# Surrogate-model predictions for real and hypothetical materials

tetragonal IrLaSr2Ga [#123] by ML-r2SCAN => minimum plasma frequency 2.50 eV
monoclinic Ag2CuBa8As3 [#12] by ML-r2SCAN => minimum plasma frequency 0.89 eV
orthorhombic Sn3Ba6F [#36] by ML-r2SCAN => minimum plasma frequency 0.60 eV
Zr5Al2As [I4/mcm] by ML-r2SCAN => minimum plasma frequency 2.15 eV
orthorhombic Ce3Li4Si4 [#71] by ML-r2SCAN => minimum plasma frequency 0.89 eV
rhombohedral In2NiBiO6 [#146] by ML-r2SCAN+U => minimum plasma frequency 0.74 eV
tetragonal Ir3NbK2O12 [#123] by ML-r2SCAN => minimum plasma frequency 1.07 eV
hexagonal FeV4LiSbC8 [#187] by ML-r2SCAN => minimum plasma frequency 1.03 eV
monoclinic SnCe4N [#15] by ML-r2SCAN+rVV10 => minimum plasma frequency 1.29 eV
tetragonal Cr2ScSi2 [#139] by ML-r2SCAN => minimum plasma frequency 2.84 eV
monoclinic Pd12Sn6CoAl3Sr9 [#12] by ML-r2SCAN => minimum plasma frequency 1.40 eV
tetragonal GeTiAl2Fe2 [#95] by ML-r2SCAN => minimum plasma frequency 1.15 eV
orthorhombic SnSr2GeTe5 [#36] by ML-r2SCAN+rVV10 => minimum plasma frequency 0.72 eV
triclinic Bi2Nb3Hf4Y5As6 [#2] by ML-r2SCAN => minimum plasma frequency 1.52 eV
monoclinic Zn2PdLa8 [#12] by ML-r2SCAN => minimum plasma frequency 2.11 eV
monoclinic ZrScSr2O6 [#14] by ML-r2SCAN => minimum plasma frequency 1.12 eV
trigonal Rh6SnCuIn2Sc4 [#164] by ML-r2SCAN => minimum plasma frequency 3.15 eV
TaVYb2 [Amm2] by ML-r2SCAN => minimum plasma frequency 1.42 eV
tetragonal GaWGeSi [#139] by ML-r2SCAN => minimum plasma frequency 3.15 eV
orthorhombic ZnSc2TiN [#30] by ML-r2SCAN => minimum plasma frequency 1.88 eV
monoclinic Zn4Y5Ge2SbC2S [#6] by ML-r2SCAN => minimum plasma frequency 1.20 eV
Sr8Ni2Al [I4/mmm] by ML-r2SCAN => minimum plasma frequency 1.65 eV
rhombohedral La2CdAgAs6Pd3 [#160] by ML-r2SCAN => minimum plasma frequency 2.05 eV
monoclinic Ga3CuSc3 [#12] by ML-r2SCAN => minimum plasma frequency 1.96 eV